About these data: all values are estimated by a machine-learned model of the named method and are neither calculated nor measured. Some random noise has been added.

At the ML-r2SCAN level, the segregation energy (energy change on moving the dopant from inside the semiconductor to its most stable interface site) for gallium at a site normally held by Ge located at the Ge(110)/Sr<sub>5</sub>Ge<sub>3</sub> (relaxed from COD 8101451) boundary (remark: an idealized interface) is about -0.6 eV.
Density functional theory with ML-r2SCAN puts the dopant segregation energy for a single scandium interstitial at the interface that Ge(111) forms with Be (remark: an idealized interface) at -1.64 eV.
In ML-r2SCAN, the bulk-to-interface transfer energy (dopant energy at the best interface site minus that in the semiconductor) associated with the Ta/Ge(001) heterointerface hosting one antimony atom in place of a host Ge atom (remark: an idealized interface) is -0.9 eV.
Note on NbGe<sub>2</sub> on Ge(110) with a single vanadium interstitial at the interface (remark: an idealized interface): segregation energy per atom (most stable interface position minus a position inside the semiconductor) with ML-r2SCAN is about -2.76 eV.
System: one boron atom in place of a host Si atom at the interface of Si(111) with an overlayer of NbPt<sub>2</sub> (relaxed from COD 1523673) (remark: an idealized interface); functional: ML-r2SCAN; segregation energy per dopant atom: -0.59 eV.
Within ML-r2SCAN, the energy of segregation (dopant at the optimal interface site minus dopant in the semiconductor) for the RuO<sub>2</sub> (rutile type)/Si(001) heterointerface hosting boron substituting for Si (remark: an idealized interface) comes to -0.9 eV.
Density functional theory with ML-r2SCAN puts the interfacial segregation energy for LaZn<sub>4</sub> (relaxed from COD 2018489) on Si(001) with a substitutional beryllium atom at the interface (remark: an idealized interface) at about -1.7 eV.
Modelling indium occupying one Si site at the interface of EuSi<sub>2</sub> on Si(001) (remark: an idealized interface) with ML-r2SCAN, one finds that the segregation energy is -1.4 eV.
At the ML-r2SCAN level, the interfacial segregation energy (energy at the preferred interface site, taking the semiconductor interior as zero) for an extra hafnium atom between lattice sites at the interface of Ta on Ge(111) (remark: an idealized interface) is -2.8 eV.
ML-r2SCAN puts the energy of segregation (dopant at the optimal interface site minus dopant in the semiconductor) for an interface between a-Al<sub>2</sub>O<sub>3</sub> and Si(001) containing zinc on a host lattice site (remark: an idealized interface; a learned potential made the glass) at 0.16 eV.
System: the Co_i defect at the interface that Ge(110) forms with V<sub>3</sub>Ge (relaxed from COD 1538974) (remark: an idealized interface); functional: ML-r2SCAN; interface segregation energy (referenced to the dopant inside the semiconductor, negative if the best interface site attracts it): about -2.60 eV.
Checked the ML-r2SCAN best-site segregation energy (interface minus semiconductor interior) for Y<sub>3</sub>Si<sub>5</sub> on SiGe(001) with tin on the Si sublattice at the interface (remark: an idealized interface) and got -0.24 eV.
With ML-r2SCAN, the interfacial segregation energy for one titanium atom in an interstitial position at an interface site in the PtGe/Si(111) stack (remark: an idealized interface) is -1.5 eV.
We report the ML-r2SCAN best-site segregation energy for the Al_Si substitutional defect in the interfacial region of TiSi<sub>2</sub> (C54)/SiGe(110) (remark: an idealized interface) as -0.4 eV.
Here the segregation energy for beryllium at a site normally held by Ge at the interface of WNi<sub>4</sub> (relaxed from COD 1523560) on Ge(111) (remark: an idealized interface) is given by ML-r2SCAN as -0.9 eV.
The table lists the ML-r2SCAN segregation energy (dopant energy at the best interface site minus that inside the semiconductor) for the titanium interstitial at the Ge(001) face beneath a layer of NbB<sub>2</sub> (remark: an idealized interface) as -3.08 eV.
Result for the Y<sub>3</sub>Si<sub>5</sub>/SiGe(110) interface with an extra chromium atom between lattice sites (remark: an idealized interface), ML-r2SCAN level, solute segregation energy (energy with the dopant at its preferred interface site less that with it in the semiconductor): -2.07 eV.
We report the ML-r2SCAN best-site segregation energy for beryllium at a site normally held by Si at the Si(110) face beneath a layer of ErSi (remark: an idealized interface) as -2.0 eV.
